compound, space group, functional, remark, result
non-crystalline Si26.7Ba6.8Na4.1O62.3, -, ML-r2SCAN+rVV10, a learned potential made the glass, E 54 GPa
Ba2SrZnAg, "R3, rhombohedral", ML-r2SCAN, -, predicted electronic band gap 0.00 eV